Within ML-r2SCAN, rhombohedral AcAu$_{2}$O$_{2}$ (R3m, No. 160) is found to have a mean polar LO phonon energy of 30.4 meV. cubic Ba$_{3}$H$_{2}$Cl$_{3}$F (F-43m, No. 216) was studied in ML-r2SCAN, where its mean polar LO phonon energy equals 41.1 meV. In3GaS6 (Cm) was studied in ML-r²SCAN+rVV10 and r²SCAN, where its mean polar LO phonon energy equals 28.2 meV. Within ML-r2SCAN, monoclinic Zn$_{24}$NbV$_{15}$O$_{64}$ (Cm, No. 8) is found to have a mean polar LO phonon energy of 57.6 meV. Within ML-r2SCAN, triclinic C$_{13}$H$_{14}$O$_{6}$ (P-1, No. 2) is found to have a mean polar LO phonon energy of 52.7 meV. Sr5Ta4O15 (P-3c1) was studied in ML-r2SCAN, where its mean polar LO phonon energy equals 65.9 meV. BaAcF5 (P4/mmm) was studied in ML-r2SCAN, where its mean polar LO phonon energy equals 41.9 meV. Within ML-r2SCAN, orthorhombic HfN$_{2}$ (hafnium dinitride) (Pnnm, No. 58) is found to have a mean polar LO phonon energy of 70.4 meV. Within ML-r2SCAN, tetragonal PrOBr (praseodymium oxybromide) (P4/nmm, No. 129) is found to have a mean polar LO phonon energy of 36.9 meV. VHSeS (R3m) was studied in ML-r²SCAN+rVV10 and r²SCAN, where its mean polar LO phonon energy equals 50.8 meV. Si3Ni2Pt4S6 (P21/c) was studied in ML-r2SCAN, where its mean polar LO phonon energy equals 35.7 meV. monoclinic BaGaSbO$_{5}$ (C2/c, No. 15) was studied in ML-r2SCAN, where its mean polar LO phonon energy equals 56.5 meV. Within ML-r²SCAN+rVV10 and r²SCAN, orthorhombic Ba$_{3}$In$_{2}$As$_{4}$ (Pnnm, No. 58) is found to have a mean polar LO phonon energy of 19.4 meV. monoclinic Y$_{2}$Ge$_{2}$Se$_{7}$ (P2$_{1}$/c, No. 14) was studied in ML-r2SCAN, where its mean polar LO phonon energy equals 22.9 meV. Within ML-r2SCAN, SrLa2TeO7 (P21/c) is found to have a mean polar LO phonon energy of 56.0 meV. Sr2Sc2O7 (Imma) was studied in ML-r2SCAN, where its mean polar LO phonon energy equals 58.1 meV.